Estimated by a model fitted to DFT

{"formula": "silicon", "case": "substitutional Ag on the Si sublattice next to a Si vacancy", "xc": "estimated HSE06", "binding energy (positive if they attract) (Ag_Si(-1) + v_Si(-1) → Ag_Si–v_Si(-2)) [eV]": 3.02}
{"formula": "cubic BN", "case": "substitutional C on the N sublattice paired with Sn substituting for B", "xc": "surrogate HSE06", "binding energy for C_N(-1) + Sn_B(+1) → C_N–Sn_B(0) [eV]": 1.25}
{"formula": "o-HfO2", "sg": "Pca21", "case": "C in place of one O atom next to S at an O site", "xc": "estimated HSE06", "binding energy with pair and constituents neutral [eV]": 1.59}
{"formula": "periclase (MgO)", "case": "one Ba atom in place of a host Mg atom with Ga occupying one Mg site as its nearest neighbour", "xc": "ML-HSE06", "binding energy (positive if they attract) (Ba_Mg(+1) + Ga_Mg(+1) → Ba_Mg–Ga_Mg(+2)) [eV]": -0.05}
{"formula": "zinc-blende SiGe", "case": "Sn_Ge-V_Ge complex, an ordered alloy", "xc": "estimated HSE06", "binding energy of the pair in charge state -1 [eV]": 0.44}
{"formula": "sapphire (Al2O3)", "case": "interstitial O atom adjacent to the Ni_i defect", "xc": "estimated HSE06", "charge-conserving binding energy for Ni_i(0) + O_i(0) → Ni_i–O_i(0) [eV]": 1.77}
{"formula": "wurtzite AlN", "sg": "P63mc", "case": "interstitial Be atom as a nearest neighbour of Ge on the Al sublattice", "xc": "ML-predicted HSE06", "binding energy of the +3 complex [eV]": -1.24}
{"formula": "hexagonal La2O3", "case": "Se on O's site next to Sn on La's site", "xc": "surrogate HSE06", "binding energy (positive if they attract) (Se_O(0) + Sn_La(+1) → Se_O–Sn_La(+1)) [eV]": 1.08}
{"formula": "wurtzite GaN", "sg": "P63mc", "case": "Ba_Ga-Si_Ga pair", "xc": "ML-estimated HSE06", "binding energy of the 0 complex [eV]": 0.78}
{"formula": "wurtzite ZnO", "sg": "P63mc", "case": "Ge_Zn substitutional defect as a nearest neighbour of Ta on the Zn sublattice", "xc": "estimated HSE06", "binding energy (positive if they attract) (Ge_Zn(+2) + Ta_Zn(+1) → Ge_Zn–Ta_Zn(+3)) [eV]": -0.61}
{"formula": "molybdenite (MoS2)", "sg": "P63/mmc", "case": "Cu occupying one Mo site and F occupying one S site side by side", "xc": "ML-estimated HSE06", "complex binding energy for total charge -1 [eV]": 1.68}
{"formula": "α-quartz SiO2", "case": "Cd atom occupying a Si site paired with a vacancy on the Si site", "xc": "surrogate HSE06", "binding energy in the neutral charge state [eV]": 3.35}
{"formula": "zinc-blende GaAs", "case": "nearest-neighbour pair of P occupying one As site and an extra Li atom between lattice sites", "xc": "ML-HSE06", "binding energy for E_F pinned at mid-gap [eV]": -0.07}
{"formula": "monoclinic ZrO2", "case": "yttrium in place of one zirconium atom next to an extra, interstitial iron atom", "xc": "estimated HSE06", "association energy for Y_Zr(-1) + Fe_i(+1) → Y_Zr–Fe_i(0) [eV]": 0.38}
{"formula": "zinc-blende BAs", "case": "one Sc atom in place of a host B atom directly beside one Si atom in place of a host As atom", "xc": "surrogate HSE06", "binding energy of the pair in charge state 0 [eV]": 0.19}
{"formula": "crystalline InGaZnO4, with Ga and Zn ordered in rows", "case": "La_In-Sn_In pair", "xc": "ML-estimated HSE06", "binding energy (positive if they attract) (between neutral defects) [eV]": 0.05}
{"formula": "tetragonal SrTiO3", "case": "Zr on Sr's site next to a vacancy of O", "xc": "ML-estimated HSE06", "Fermi-level-dependent binding energy at mid-gap [eV]": 0.06}
{"formula": "zircon-type ZrSiO4", "case": "Ga_Zr-P_Si complex", "xc": "ML-predicted HSE06", "binding energy for all-neutral constituents [eV]": 5.82}
{"formula": "fluorite CaF2", "case": "Mn_Ca-O_F complex", "xc": "surrogate HSE06", "binding energy (Fermi level at the conduction band's bottom) [eV]": -0.47}
{"formula": "α-quartz GeO2", "sg": "P3121", "case": "Y atom occupying a Ge site next to an extra, interstitial Cr atom", "xc": "ML-predicted HSE06", "binding energy (positive if they attract) (Fermi level at the host's own trapped hole's level) [eV]": -0.46}
{"formula": "cubic Y2O3", "sg": "Ia-3", "case": "Na_Y substitution next to Se substituting for O", "xc": "ML-estimated HSE06", "binding energy of the pair in charge state +2 [eV]": 3.23}
{"formula": "hafnon, HfSiO4", "case": "Al on Si's site next to Se on O's site", "xc": "ML-predicted HSE06", "binding energy (attraction positive) for Al_Si(-1) + Se_O(+1) → Al_Si–Se_O(0) [eV]": 0.88}
{"formula": "β-Ga2O3", "case": "C_O-Fe_Ga pair", "xc": "estimated HSE06", "complex binding energy for total charge +3 [eV]": 0.77}
{"formula": "Ge-I", "case": "Sb_Ge substitutional defect with an extra Be atom between lattice sites as its nearest neighbour", "xc": "ML-estimated HSE06", "binding energy of the neutral pair [eV]": 0.35}